Machine-learning estimates, not calculations

With surrogate r2SCAN, we obtain for migration of the vanadium interstitial in stannic oxide (SnO₂) (P4₂/mnm, #136) (rutile, charge state +5) a migration barrier of 0.67 eV.